ML-HSE06 hybrid DFT predicts that the (102) surface plane of RbIO$_4$ (F222) (from the bulk band edges) has an ionization potential of 8.86 eV.
ML-r2SCAN+rVV10 predicts that an Ag(100)/Bi$_2$O$_2$Te(103) junction (remark: this method failed a lab check) has a work of separation per unit area of 1.06 J/m^2.